According to ML-DFT (r2SCAN), the (010) surface of SnCO4 [P2/c] has an ionization potential of 8.30 eV.